Machine-learning estimates for real and hypothetical materials

At the ML-DFT (r2SCAN) level, monoclinic K2NaTcO4 (P2_1/c) shows a cohesion energy of 4.3 eV atom⁻¹.

At the ML-r²SCAN+rVV10 level, a rhenium (0001) coating on lithium fluoride (001) (rock salt structure) shows a vertical distance across the interface of 2.9 angstrom.

At the ML-DFT (r2SCAN) level, orthorhombic DyMnGa2SnSb (Imma) shows a mass density of 7.6 g/cm^3.

According to ML-DFT (PBEsol), Th8AgSO (C2/c) has a total DOS at the Fermi energy of 1.0 per eV per atom.

At the ML-r²SCAN+rVV10 level, tin telluride (100) with a lead fluorobromide (001) overlayer shows an interface dipole potential step ΔV of 0.1 eV.

At the ML-r²SCAN+rVV10 level, rhombohedral CsAgBr2 (R-3m) shows a cohesion energy of 2.9 eV atom⁻¹.

According to ML-DFT (r2SCAN), monoclinic ordered RhGe0.75Sn0.25 (Pm) has an inverse volume compressibility of 156 GPa.

According to ML-DFT (r2SCAN), Hf4GaSi7 (I-4m2) has a characteristic Debye temperature Θ of 455 K.

According to ML-DFT (r2SCAN), BaSrAg4 (P6/mmm) has an interband contribution to ε2 at 0.75 eV of 22.

At the ML-r²SCAN+U shifted to the HSE06 gap level, orthorhombic GaVO3 (Pnma) shows an E_onset (direct absorption, α = 10/μm) of 3.5 eV.

At the ML-DFT (r2SCAN) level, LiLa2PO6 (P21/c) shows a mass density of 5.9 g/cm^3.

According to ML-r²SCAN+U shifted to the HSE06 gap, orthorhombic Pu2Ta6O19 (Cmcm) has a photovoltaic efficiency limit of a 0.5 μm film from direct optical transitions of 1 %.